Surrogate-model predictions

P6422 TaSi2(10-11) on P63/mmc InSe(0001) was studied in estimated r2SCAN+rVV10 (remark: this method failed a lab check: work of separation), where its work of separation per unit area equals 0.54 J m⁻².
Within estimated r2SCAN+rVV10, anti-ThCr2Si2-type Gd2BiO2(001) grown on orthorhombic nickel monosilicide (001) is found to have a work of separation per unit area of 2.52 J m⁻².
Within estimated r2SCAN+rVV10, hexagonal scandium diboride (0001) grown on D022 NbGa3(001) is found to have a work of separation per unit area of 4.72 J m⁻².
Within estimated r2SCAN+rVV10, tetragonal Mn3Ga(001) grown on tetragonal Zr3Ge(100) is found to have a work of separation per unit area of 3.22 J m⁻².